Machine-learning estimates for materials that may not exist:

compound; symmetry; functional; electronic dielectric constant
RbNbTe5; P21/c; ML-r2SCANh; 10